Throughout this document, values are a machine-learned model's estimates of what the named functional would produce, not calculations or measurements. Some random noise has been added.

The binding energy (positive if they attract) (between neutral defects) obtained with ML-predicted DFT-HSE06 for the complex formed by a substitutional hydrogen impurity at the oxygen site and a substitutional vanadium impurity at the titanium site in rutile titanium dioxide is about 1.6 eV.
Within the ML-predicted DFT-HSE06 approximation, the E<sub>bind</sub> (energy cost of separating the pair) for neutral pair from neutral constituents for the Re<sub>Zn</sub>–S<sub>i</sub> center in wurtzite ZnO takes the value about 3.10 eV.
Estimated binding energy (positive if they attract) (between neutral defects) for W on Ti's site next to interstitial Sc in tetragonal SrTiO3 (I4/mcm) (ML-predicted DFT-HSE06): 1.33 eV.
The binding energy of the complex (neutral defects, positive = bound) that ML-predicted DFT-HSE06 assigns to a C–Sb defect pair (C_{O}–Sb_{O}) in α-quartz germanium dioxide (P3121) is 2.3 eV.
The short answer is that the ML-predicted DFT-HSE06 complex binding energy (positive = bound) for neutral pair from neutral constituents for Si on O's site next to interstitial B in monoclinic ZrO2 (P21/c) is about 1.7 eV.
Checked the ML-predicted DFT-HSE06 binding energy (positive if they attract) (between neutral defects) for the Zn_Cd-Feᵢ associate in cubic CdTe and got 0.6 eV.
Modelling a complex of a carbon monovacancy and the hafnium interstitial (V(C)–Hf(i)) in 4H-SiC with ML-predicted DFT-HSE06, one finds that the E_b (positive = bound) for neutral pair from neutral constituents is 4.09 eV.
For the binding energy Eb (positive if bound) for neutral defects of interstitial Al next to interstitial Co in BN (F-43m), ML-predicted DFT-HSE06 yields 3.5 eV.
For V_Se-Mo_i in 2H-tungsten(IV) selenide, we find the ML-predicted DFT-HSE06 binding energy (positive if they attract) (between neutral defects) to be about 2.9 eV.
Turning to interstitial Nb next to interstitial Ta in theta-Al2O3 (C2/m), the ML-predicted DFT-HSE06 binding energy (positive if they attract) (between neutral defects) amounts to 1.79 eV.
The ML-predicted DFT-HSE06 functional places the pair binding energy (> 0 is attractive) for neutral pair from neutral constituents for the Hf-B pair (Hf_{Ga}–B_{i}) in zinc-blende gallium(III) phosphide at about 1.30 eV.
We consider a Nb dopant on a W site neighboring the Ag interstitial (Nb(W)–Agᵢ) in 2H-tungsten diselenide, for which the ML-predicted DFT-HSE06 binding energy (positive if they attract) (between neutral defects) is 1.4 eV.
As for the Au–Re complex (Au$_{Zn}$–Re$_{Zn}$) in cubic ZnTe (F$\bar{4}$3m), the complex binding energy (neutral pair from neutral constituents, energy cost of separating the pair) with ML-predicted DFT-HSE06 comes out at 2.4 eV.
Note that the ML-predicted DFT-HSE06 pairing energy (positive means attraction) for neutral defects for Cd on C's site next to vanadium on C's site in C (Fd-3m) is about 5.10 eV.
In the case of a defect pair of a Ru interstitial and a missing Be atom in wurtzite BeO (P6<sub>3</sub>mc), the binding energy (positive if they attract) (between neutral defects) from ML-predicted DFT-HSE06 is 11.0 eV.
System: a vacancy of O next to Ba on Ti's site in rutile TiO2 (P42/mnm); functional: ML-predicted DFT-HSE06; binding energy E_b (isolated defects minus complex) for neutral pair from neutral constituents: about 5.6 eV.
